Learned estimates of DFT results for materials that may not exist (not calculations)

ML-r2SCAN run on cubic AlMo2 (space group #227), v_{Al}⁰ defect, Al-rich conditions finished: defect formation energy = 3.12 eV
ML-r2SCAN run on Na2CaPbO4 (space group P2/m) finished: hole mass = 2.99 m_e
ML-r2SCAN run on rhombohedral Ba6RhPd2In (space group #146) finished: energy of formation = -0.37 eV/atom
ML-r2SCAN+rVV10 run on triclinic TlIn7Se4S20 (space group #1) (remark: without LO-TO splitting) finished: top optical phonon = 429 cm-1